Properties predicted by machine learning for materials that may not exist (not simulated directly)

ML-r2SCAN with spin–orbit coupling gives Tl3IF2 [No. 7] a hole-band spin splitting of 7.61 meV.
ML-r2SCAN with spin–orbit coupling predicts that Ti3W(VO4)6 [No. 146] has a hole-band spin splitting of 0.00 meV.
ML-r2SCAN with spin–orbit coupling predicts that Ca7Zn8PdO16 [No. 31] has a hole-band spin splitting of 0.12 meV.
ML-r2SCAN with spin–orbit coupling predicts that Cs2SnBrF5 [I4mm] has a hole-band spin splitting of 0.06 meV.